Estimated by a model fitted to DFT

diamond-cubic Ge (space group Fd-3m), B on Ge's site next to Sb on Ge's site by estimated HSE06 -> binding energy for Fermi level at the valence band maximum (positive if bound) 0.34 eV
cubic BAs (space group F4̄3m, no. 216), migration of the Ru interstitial, zinc-blende, 2+ charge state by ML-r²SCAN -> migration barrier 2.49 eV
4H-SiC (space group P63mc), Au on C's site next to La on C's site by ML-estimated HSE06 (remark: shallow levels aren't counted) -> (2-/3-) level relative to the valence band maximum 3.05 eV
diamond cubic Si (space group Fd3̄m, no. 227), substitutional Ag impurity adjacent to a C interstitial defect by ML-HSE06 (remark: shallow levels aren't counted) -> (0/1-) level relative to the valence band maximum 0.63 eV
sapphire (Al₂O₃), substitutional Na on the Al site adjacent to substitutional Zr on the Al site by ML-predicted HSE06 -> binding energy for (Na_Al-Zr_Al)[1+] from Na_Al[0] + Zr_Al[1+] (positive if bound) 0.62 eV
bixbyite In₂O₃ (space group Ia3̄, no. 206), substitutional K on the In site adjacent to substitutional Sn on the In site by ML-HSE06 -> binding energy for Fermi level at the conduction band minimum (positive if bound) 0.88 eV
HfSiO4 (space group I41/amd), Mg on Si's site next to P on Si's site by estimated HSE06 (remark: shallow levels aren't counted) -> (1-/3-) level relative to the valence band maximum 6.24 eV
m-ZrO₂, substitutional P on the Zr site adjacent to a H interstitial defect by estimated HSE06 -> binding energy for (P_Zr-Hᵢ)[2+] from P_Zr[1+] + Hᵢ[1+] (positive if bound) 0.56 eV
GaSb-I, substitutional Sr on the Ga site adjacent to a missing Ga atom by ML-HSE06 (remark: shallow levels aren't counted) -> (2-/3-) level relative to the valence band maximum 0.62 eV
orthorhombic HfO₂ (space group Pca2₁, no. 29), substitutional P on the O site adjacent to substitutional Ta on the Hf site by estimated HSE06 -> binding energy for neutral pair from neutral constituents (positive if bound) 2.96 eV
cubic Sc₂O₃ (space group Ia3̄, no. 206), migration of the Ta interstitial, bixbyite, 2+ charge state by ML-estimated HSE06 -> migration barrier 2.31 eV
zinc-blende ZnSe (space group F-43m), Hf on Zn's site next to In on Zn's site by ML-estimated HSE06 -> binding energy for (Hf_Zn-In_Zn)[3+] from Hf_Zn[2+] + In_Zn[1+] (positive if bound) -0.61 eV
h-BN, substitutional O on the N site adjacent to a Be interstitial defect by ML-predicted HSE06 (remark: shallow levels aren't counted) -> (1+/0) level's depth below the conduction band minimum 0.78 eV
monoclinic HfZrO₄ (space group Pc, no. 7), substitutional P on the O site adjacent to a H interstitial defect, ordered alloy by surrogate HSE06 -> binding energy for (P_O-Hᵢ)[0] from P_O[1-] + Hᵢ[1+] (positive if bound) 0.85 eV
wurtzite GaN (space group P6₃mc, no. 186), substitutional Y on the Ga site adjacent to a N interstitial by surrogate HSE06 -> binding energy for neutral pair from neutral constituents (positive if bound) 0.32 eV
cubic Y₂O₃ (space group Ia3̄, no. 206), migration of the N interstitial, bixbyite, 1+ charge state by ML-estimated r²SCAN -> migration barrier 1.82 eV
β-Si₃N₄, substitutional As on the N site adjacent to substitutional Ga on the Si site by ML-HSE06 -> binding energy for (As_N-Ga_Si)[0] from As_N[1+] + Ga_Si[1-] (positive if bound) 1.07 eV
hexagonal La2O3 (space group P-3m1), Se on O's site next to W on La's site by surrogate HSE06 -> binding energy for (Se_O-W_La)[3-] from Se_O[0] + W_La[3-] (positive if bound) 1.35 eV
wurtzite AlN (space group P6₃mc, no. 186), substitutional Nb on the Al site adjacent to substitutional Ti on the Al site by ML-estimated HSE06 -> binding energy for (Nb_Al-Ti_Al)[2+] from Nb_Al[1+] + Ti_Al[1+] (positive if bound) -0.23 eV
antiferrodistortive SrTiO₃, substitutional Mg on the Sr site adjacent to substitutional W on the Sr site by estimated HSE06 -> binding energy for (Mg_Sr-W_Sr)[1+] from Mg_Sr[0] + W_Sr[1+] (positive if bound) 0.05 eV
zinc-blende GaAs (space group F-43m), W on Ga's site next to Zr on Ga's site by surrogate HSE06 -> binding energy for (W_Ga-Zr_Ga)[0] from W_Ga[1-] + Zr_Ga[1+] (positive if bound) 0.45 eV
beta-Ga2O3 (space group C2/m), interstitial Fe next to interstitial Li by ML-predicted HSE06 -> binding energy for Fermi level at the host's own trapped hole's level (positive if bound) -0.57 eV
diamond (C), substitutional Be impurity adjacent to a substitutional Zr impurity by ML-estimated HSE06 -> binding energy for (Be_C-Zr_C)[1-] from Be_C[1-] + Zr_C[0] (positive if bound) 1.97 eV
zinc-blende InP (space group F4̄3m, no. 216), substitutional O on the P site adjacent to a Cr interstitial defect by estimated HSE06 -> binding energy for (O_P-Crᵢ)[2+] from O_P[1+] + Crᵢ[1+] (positive if bound) -0.01 eV
cubic Nb (space group Im3̄m, no. 229), migration of the Ru_Nb–v_Nb pair, bcc by ML-estimated r²SCAN -> migration barrier 1.52 eV
anatase TiO₂ (space group I4₁/amd, no. 141), substitutional Mg on the Ti site adjacent to substitutional Sc on the Ti site by ML-estimated HSE06 -> binding energy for (Mg_Ti-Sc_Ti)[1+] from Mg_Ti[1+] + Sc_Ti[0] (positive if bound) 0.55 eV
rock-salt MgO, substitutional In on the Mg site adjacent to substitutional Ti on the Mg site by ML-HSE06 -> binding energy for Fermi level at the conduction band minimum (positive if bound) 0.32 eV
ZrSiO4 (space group I41/amd), Ga migration by the interstitial mechanism, zircon-type, charge +1 by ML-r²SCAN -> migration barrier 0.18 eV
zinc-blende SiGe (space group F4̄3m, no. 216), missing Si atom adjacent to a Li interstitial defect, ordered alloy by surrogate HSE06 (remark: shallow levels aren't counted) -> (1-/2-) level's depth below the conduction band minimum 0.42 eV
tetragonal GeO₂, substitutional B on the Ge site adjacent to substitutional K on the Ge site by ML-HSE06 -> binding energy for (B_Ge-K_Ge)[2-] from B_Ge[1-] + K_Ge[1-] (positive if bound) 1.16 eV
rhombohedral LaAlO3 (space group R-3c), Ga on Al's site next to Sr on La's site by surrogate HSE06 -> binding energy for neutral pair from neutral constituents (positive if bound) 0.05 eV
sinoite (Si₂N₂O), substitutional Ag on the Si site adjacent to a missing N atom by ML-estimated HSE06 (remark: shallow levels aren't counted) -> (2-/3-) level relative to the valence band maximum 5.81 eV